Estimates, from a fitted model

# ML-estimated electrical resistivity [μΩ cm]; ML-estimated shear modulus [GPa]; ML-estimated Youngs modulus [GPa]; ML-estimated Debye temperature Θ_D [K]
EuHg0.75Ga0.25 is 75 19.8 49.4 152
MnSn is 130 42.3 107 295
GePd2Yb is 68 30.6 84 193
Ti2Co2GePt is 190 78 214 366
Ta(AgGe)2 is 90 43.2 117 242
AuMn4Pr is 170 42.0 107 263
ScC3Co3 is 52 95 248 553
Ce3Si11Cu23 is 45 63 169 379
Mn3MoC is 130 98 245 459
ordered EuAgSb0.5As1.5 is 170 28.8 72 207
Tl2Cu3 is 21 22.9 63 188
NdAl1.3Si0.7 is 69 54 133 394
ZrHfAlC is 34 100 238 454
Y0.5Ho0.5Pd2Pb is 75 26.2 72 194
Ti6SiGaC4 is 35 134 314 729
Ti0.75Zr0.25Sb2 is 100 55 137 315
NbGeP is 140 102 249 497
FeC6 is 67 136 328 851
YbAs2Mg is 160 32.2 81 247
La3Co29B10P4 is 90 90 238 462
ErMn4Os8 is 100 122 311 337
Co5B2 is 47 98 264 515
Be2Ba is 76 19.5 47.6 271
Ce4NdSb12 is 140 32.8 85 209